Machine-learning estimates, not calculations

We ran estimated r2SCAN+rVV10 on P63/mmc Ru(0001) on Pm-3m HoMg(100) and found that its interfacial work of separation is 3.6 J/m². When a film of Mg₃Sb₂ (0001) on YCuS₂ (001) is calculated with estimated r2SCAN+rVV10, the interfacial work of separation is 0.7 J/m². We ran estimated r2SCAN+rVV10 on a film of Ni₂Ge (100) on Sb₂S₃ (100) (remark: this method failed a lab check: work of separation) and found that its interfacial work of separation is 0.98 J/m². When the interface between TiAl (101) and Pd₂Si (0001) (Fe2P structure) is calculated with estimated r2SCAN+rVV10 (remark: this method has passed no lab check, and failed one on pairs that react), the interfacial work of separation is 3.32 J/m². We ran estimated r2SCAN+rVV10 on a film of NaH (100) on Ca₃BiN (100) and found that its interfacial work of separation is 0.48 J/m². We ran estimated r2SCAN+rVV10 on a film of HfW₂ (111) on Rb₂Te (111) (remark: this method failed a lab check: work of separation) and found that its interfacial work of separation is 0.84 J/m². When a film of SrMg (111) on CaF₂ (111) is calculated with estimated r2SCAN+rVV10 (remark: this method failed a lab check: work of separation), the interfacial work of separation is 0.58 J/m². When Re(0001) on Ni2Si(101) (Co2Si structure) is calculated with estimated r2SCAN+rVV10 (remark: this method has passed no lab check, and failed one on pairs that react), the interfacial work of separation is 4.61 J/m². We ran estimated r2SCAN+rVV10 on a film of Co₂MnGe (110) on NiS (112̄0) and found that its interfacial work of separation is 2.35 J/m². When a film of Ta₅Ge₃ (110) on Ni₃Ge (110) is calculated with estimated r2SCAN+rVV10, the interfacial work of separation is 5.4 J/m². When a film of KErS₂ (0001) on Sb₂TeSe₂ (0001) is calculated with estimated r2SCAN+rVV10, the interfacial work of separation is 0.28 J/m². We ran estimated r2SCAN+rVV10 on the interface between La (111) and PtSi (111) (MnP structure) (remark: this method has passed no lab check, and failed one on pairs that react) and found that its interfacial work of separation is 3.11 J/m². When a film of Cu (100) on Ti₆O (0001) is calculated with estimated r2SCAN+rVV10, the interfacial work of separation is 4.29 J/m². When P4/mcc TaTe4(100) on I41/a HfGeO4(112) is calculated with estimated r2SCAN+rVV10 (remark: this method failed a lab check: work of separation), the interfacial work of separation is 0.48 J/m². We ran estimated r2SCAN+rVV10 on a film of Ti₂GaC (0001) on TiTe₂ (0001) and found that its interfacial work of separation is 2.41 J/m². When a film of NbRh₃ (100) on Ba₄Sb₂O (001) is calculated with estimated r2SCAN+rVV10 (remark: this method failed a lab check: work of separation), the interfacial work of separation is 1.87 J/m². We ran estimated r2SCAN+rVV10 on a film of YbHg (110) on SrMg₂As₂ (0001) (remark: this method failed a lab check: work of separation) and found that its interfacial work of separation is 1.27 J/m². We ran estimated r2SCAN+rVV10 on Pnma ZrGe(001) on P63/mmc WB2(0001) and found that its interfacial work of separation is 3.99 J/m². When F-43m TaRuSb(110) on F-43m CdS(110) is calculated with estimated r2SCAN+rVV10, the interfacial work of separation is 1.89 J/m². When a film of YB₆ (110) on ferroelectric orthorhombic ZrO₂ (110) is calculated with estimated r2SCAN+rVV10 (remark: this method failed a lab check: work of separation), the interfacial work of separation is 1.75 J/m². When a film of bcc W (100) on NaErS₂ (101̄4) is calculated with estimated r2SCAN+rVV10 (remark: this method failed a lab check: work of separation), the interfacial work of separation is 1.66 J/m². We ran estimated r2SCAN+rVV10 on a film of InGaAs₂ (001) [zincblende (100)] on SrSnO₃ (101) and found that its interfacial work of separation is 1.37 J/m². We ran estimated r2SCAN+rVV10 on Pm-3m HoHg(100) on Pm-3n Nb3Sn(110) and found that its interfacial work of separation is 3.38 J/m². We ran estimated r2SCAN+rVV10 on a film of CsBr (110) on ZnSnSb₂ (100) and found that its interfacial work of separation is 0.19 J/m².